Estimated by a model fitted to DFT

| compound | method | remark | result |
|---|---|---|---|
| hexagonal TaB<sub>2</sub>(0001) grown on cubic K<sub>2</sub>Pt(111) | ML-estimated r2SCAN+rVV10 | this method failed a lab check: work of separation | work of interfacial separation 0.95 J/m2 |
| cubic ZrMo<sub>2</sub>(111) grown on rhombohedral TlBiTe<sub>2</sub>(01-12) | ML-estimated r2SCAN+rVV10 | this method failed a lab check: work of separation | work of interfacial separation 2.68 J/m2 |
| hexagonal Tc(0001) grown on tetragonal Pd<sub>4</sub>S(100) | ML-estimated r2SCAN+rVV10 | - | work of interfacial separation 4.06 J/m2 |
| hexagonal TiSe(10-10) grown on tetragonal RuIn<sub>3</sub>(101) | ML-estimated r2SCAN+rVV10 | this method failed a lab check: work of separation | work of interfacial separation 1.64 J/m2 |
| R-3m B13C2(01-15) on Pm-3m ScAl3(100) | ML-estimated r2SCAN+rVV10 | - | work of interfacial separation 3.32 J/m2 |
| cubic PdCu<sub>3</sub>(100) grown on cubic RuSe<sub>2</sub>(100) | ML-estimated r2SCAN+rVV10 | this method failed a lab check: work of separation | work of interfacial separation 1.99 J/m2 |
| monoclinic TaAs<sub>2</sub>(20-1) grown on body-centered cubic Mo(100) | ML-estimated r2SCAN+rVV10 | - | work of interfacial separation 3.71 J/m2 |
| hexagonal close-packed Os(10-10) grown on rhombohedral NaScO<sub>2</sub>(0001) | ML-estimated r2SCAN+rVV10 | this method failed a lab check: work of separation | work of interfacial separation 0.78 J/m2 |
| CsCl-type ErMg(111) grown on monoclinic Nb<sub>2</sub>Se(100) | ML-estimated r2SCAN+rVV10 | - | work of interfacial separation 2.12 J/m2 |
| orthorhombic WP<sub>2</sub>(010) grown on ε-ZnO<sub>2</sub>H<sub>2</sub>(001) | ML-estimated r2SCAN+rVV10 | this method failed a lab check: work of separation | work of interfacial separation 1.19 J/m2 |
| monoclinic Pd<sub>7</sub>Se<sub>2</sub>(001) grown on orthorhombic Bi<sub>2</sub>SiO<sub>5</sub>(100) | ML-estimated r2SCAN+rVV10 | this method failed a lab check: work of separation | work of interfacial separation 1.31 J/m2 |
| orthorhombic Ag<sub>2</sub>GeS<sub>3</sub>(010) grown on hexagonal ZnO(0001)B | ML-estimated r2SCAN+rVV10 | - | work of interfacial separation 1.12 J/m2 |
| hexagonal Be(10-11) grown on rhombohedral Ba<sub>2</sub>NF(01-12) | ML-estimated r2SCAN+rVV10 | this method failed a lab check: work of separation | work of interfacial separation 0.72 J/m2 |
| face-centered cubic Pt(100) grown on tetragonal AgAlS<sub>2</sub>(101) | ML-estimated r2SCAN+rVV10 | this method failed a lab check: work of separation | work of interfacial separation 2.12 J/m2 |
| P63/mmc Pm(0001) on P63/mmc Zr2InN(0001) | ML-estimated r2SCAN+rVV10 | - | work of interfacial separation 2.72 J/m2 |
| Fm-3m TiN(100) on F-43m GaP(100) | ML-estimated r2SCAN+rVV10 | this method failed a lab check: work of separation | work of interfacial separation 0.94 J/m2 |
| CsCl-type VTc(100) grown on tetragonal Ba<sub>2</sub>HfS<sub>4</sub>(001) | ML-estimated r2SCAN+rVV10 | this method failed a lab check: work of separation | work of interfacial separation 1.68 J/m2 |
| Mg(0001) bonded to Ta-terminated ε-Fe2N-structured Ta<sub>2</sub>N(0001) | ML-estimated r2SCAN+rVV10 | this method has passed no lab check, and failed one on pairs that react | work of separation (WoS) 3.09 J/m2 |
| CsCl-type VTc(110) grown on trigonal SrZn<sub>2</sub>P<sub>2</sub>(0001) | ML-estimated r2SCAN+rVV10 | this method failed a lab check: work of separation | work of interfacial separation 2.33 J/m2 |
| Au(111) bonded to rutile-structured MgF<sub>2</sub>(101) | ML-estimated r2SCAN+rVV10 | this method failed a lab check: a work of adhesion's change between two substrates | work of separation (WoS) 0.46 J/m2 |
| hexagonal Ti(0001) grown on hexagonal TaSi<sub>2</sub>(0001) | ML-estimated r2SCAN+rVV10 | - | work of interfacial separation 4.84 J/m2 |
| I4/mmm VNi3(101) on Fm-3m HfN(100) | ML-estimated r2SCAN+rVV10 | - | work of interfacial separation 3.58 J/m2 |
| Cmcm FeAl6(100) on F-43m ScPtSb(110) | ML-estimated r2SCAN+rVV10 | this method failed a lab check: work of separation | work of interfacial separation 2.25 J/m2 |
| CoAl(110) bonded to ZrO<sub>2</sub>(110) (polar orthorhombic hafnia type) | ML-estimated r2SCAN+rVV10 | this method failed a lab check: a work of adhesion's change between two substrates | work of separation (WoS) 1.8 J/m2 |